Compound, Symmetry, Method, Static permittivity
Mn2BeCr6S12, Cm, ML-r²SCAN, 13.7
Ba₂AlSbTe₅, Pnma, ML-r2SCAN and r2SCAN+rVV10, 17.6
MgCoV4O12, C2/c, ML-r2SCAN+U and HSE06, 8.6
Rb₄ZrTiAs₄, P4̄m2, ML-r2SCAN+rVV10, 11.8
LaHfF₇, C2, ML-r²SCAN, 7.8
ZnSr₅O₆, C2/m, ML-r²SCAN, 38.9
BiRhWO₆, P3, ML-r2SCAN and HSE06, 35.5
Ga₂Sn₂O₇, C2/c, ML-HSE06, 9.2